Properties predicted by machine learning:

crystal, space group, theory, remark, result
Y₃Ge₅(011) [Fdd2] contact on Sr₄As₂O(001) [I4/mmm], -, ML-r2SCAN+rVV10 with HSE06 band edges, this method failed a lab check, barrier height ΦBn 0.77 eV
Ti6AuAl2, P-62m, ML-r2SCAN meta-GGA, -, B0 121 GPa
Cd₀.₇₅Zn₀.₂₅Se–MgTe₀.₅Se₀.₅ heterointerface on a (001) InP substrate, -, ML-HSE06+SOC, this method failed a lab check, electron barrier from Zn₀.₂₅Cd₀.₇₅Se into MgSe₀.₅Te₀.₅ 1.31 eV
tetragonal LaPdGe(105), I4₁md, ML-DFT (PBEsol), -, surface energy γ 1.17 J/m^2
Mo3Cr2MnB4, Pm, ML-r2SCAN meta-GGA, -, Drude plasma energy ħΩ_p 2.58 eV
α-FeSi₂/GaAs(110) Schottky junction, -, ML-r2SCAN meta-GGA, -, interfacial energy γ 1.81 J/m^2
Fe3Rh7O15, P63/mcm, ML-r2SCAN+U, -, me* 12.1 mₑ
NbPd₃/Si(001) Schottky junction, -, ML-r2SCAN with HSE06 band edges, this method failed a lab check, barrier height ΦBn 0.56 eV
I4/mcm Cr5B3(101) on Fm-3m ThSe(100), -, ML-r2SCAN+rVV10, this method failed a lab check, work of separation (WoS) 2.80 J/m^2
Co(0001) on Mo-ended Mo3Si(110) (A15 structure), -, ML-r2SCAN+rVV10, this method failed a lab check, interfacial cleavage energy 4.43 J/m^2
Cs2K2GaP4S6N6, C2/m, ML-r2SCAN+rVV10, -, effective hole mass 7.8 mₑ
SrSn0.25Ti0.75O3/SrZr0.75Sn0.25O3 on PbSnO3(001), -, an ML model of a dielectric-dependent hybrid+SOC, this method failed a lab check, hole barrier from SrSn₀.₂₅Ti₀.₇₅O₃ into SrZr₀.₇₅Sn₀.₂₅O₃ 0.74 eV